Formula & Symmetry & Case & Theory & Remark & Result \\
\hline
P63/mmc Co(0001) on Fm-3m GdSb(100) & - & - & ML-r2SCAN+rVV10 & this method failed a lab check & ideal work of separation 2.16 J m⁻² \\
Na6Mg23Bi & Fm-3m & (111) surface & ML-r²SCAN & - & surface energy γ 0.55 J m⁻² \\
LaYO$_{3}$ (lanthanum yttrium oxide) & R$\bar{3}$ & migration of the yttrium vacancy, ion charge: 3, path: the easiest & ML-r2SCAN on a learned potential's paths & - & activation barrier for hopping 2.54 eV \\
Hf$_{3}$Lu/a-HfO$_{2}$, interfacial oxygen 7 nm⁻² & - & - & ML-r²SCAN & a learned potential made the glass & unrelaxed work of separation 3.34 J m⁻² \\
Ba$_{3}$CoN$_{3}$ (barium cobalt nitride) & P6$_{3}$/m & - & ML-r²SCAN & without LO-TO splitting & highest phonon wavenumber at q = 0 (without LO–TO splitting) 649 1/cm \\
Cr$_{7}$Pb$_{8}$SiO$_{32}$ & P1 & - & ML-r²SCAN & without LO-TO splitting & highest phonon wavenumber at q = 0 (without LO–TO splitting) 991 1/cm \\
TlTaSe3 & Pnma & - & ML-r2SCAN and r2SCAN+rVV10 & - & low-frequency dielectric constant 47.0 \\
LiAlHfS$_{4}$ (lithium aluminum hafnium sulfide) & Imma & T = 300 K & ML-r²SCAN & - & lattice thermal conductivity κ$_{pure}$ of isotopically pure material 4.8 W m⁻¹ K⁻¹ \\